Machine-learning estimates (not simulated directly)

crystal; space group; system; theory; result
monoclinic Y₂C₃Se; C2/m; -; ML-HSE06 hybrid DFT; estimated bandgap 1.41 eV
Cs₂Se₃(010) [Cmc2₁] on CaNb₂O₄(010) [Pbcm]; -; -; ML-r2SCAN+rVV10 with HSE06 band edges; hole barrier from the film into the substrate -1.53 eV
tetragonal ordered Hg₀.₂Cd₀.₈Te(101); I4̄m2; from the bulk band edges; ML-r2SCAN+rVV10; ionization potential 5.44 eV
glassy yttrium silicon oxynitride (Si/(Y+Si) = 0.4, N/(N+O) = 0.12); -; -; an ML model of a learned potential; specific mass 4.28 g/cc